{"compound": "glassy Nb0.57Ge0.25Si0.18O2.285", "method": "ML-r²SCAN+rVV10", "remark": "a learned potential made the glass", "Young's modulus [GPa]": 58}
{"compound": "glassy Ge0.44Al0.29Zr0.17La0.1O1.805", "method": "ML-r²SCAN+rVV10", "remark": "a learned potential made the glass", "Young's modulus [GPa]": 96}
{"compound": "glassy Ge0.43Pb0.4Al0.17O1.515", "method": "ML-r²SCAN+rVV10", "remark": "a learned potential made the glass", "Young's modulus [GPa]": 44.1}
{"compound": "melt-quenched amorphous La0.42Ca0.32Hf0.21Si0.05", "method": "ML-r2SCAN", "remark": "a learned potential made the glass; the modulus is about 15% above a fully relaxed glass's", "Young's modulus [GPa]": 28.0}
{"compound": "melt-quenched amorphous Ni0.56Fe0.16Ta0.15Co0.13", "method": "ML-r2SCAN", "remark": "a learned potential made the glass; the modulus is about 15% above a fully relaxed glass's", "Young's modulus [GPa]": 145}
{"compound": "glassy Ta0.63Bi0.37O2.13", "method": "ML-r²SCAN+rVV10", "remark": "a learned potential made the glass", "Young's modulus [GPa]": 73}
{"compound": "amorphous Ga56Zn44 oxide", "method": "ML-r²SCAN+rVV10", "remark": "a learned potential made the glass", "Young's modulus [GPa]": 99}
{"compound": "melt-quenched amorphous Fe0.57Ni0.07B0.36", "method": "ML-r2SCAN", "remark": "a learned potential made the glass; the modulus is about 15% above a fully relaxed glass's", "Young's modulus [GPa]": 213}
{"compound": "amorphous In65Mg24Sn11 oxide", "method": "ML-r²SCAN+rVV10", "remark": "a learned potential made the glass", "Young's modulus [GPa]": 115}
{"compound": "amorphous Cu78Ta16Si6 oxide", "method": "ML-r²SCAN+rVV10", "remark": "a learned potential made the glass", "Young's modulus [GPa]": 79}
{"compound": "glassy Hf0.24Si0.15Te0.27S0.34", "method": "ML-r²SCAN+rVV10", "remark": "a learned potential made the glass", "Young's modulus [GPa]": 33.8}
{"compound": "amorphous Ti72Nb15Mo9Ir4", "method": "ML-r2SCAN", "remark": "a learned potential made the glass; the modulus is about 15% above a fully relaxed glass's", "Young's modulus [GPa]": 94}
{"compound": "glassy Ta0.73Sr0.27O2.095", "method": "ML-r²SCAN+rVV10", "remark": "a learned potential made the glass", "Young's modulus [GPa]": 77}
{"compound": "glassy Ti0.49Ge0.36Hf0.15O2", "method": "ML-r²SCAN+rVV10", "remark": "a learned potential made the glass", "Young's modulus [GPa]": 96}
{"compound": "glassy Zn0.31W0.29Ga0.25In0.15O1.78", "method": "ML-r²SCAN+rVV10", "remark": "a learned potential made the glass", "Young's modulus [GPa]": 66}
{"compound": "glassy Ge0.3As0.23Se0.47", "method": "ML-r²SCAN+rVV10", "remark": "a learned potential made the glass", "Young's modulus [GPa]": 23.2}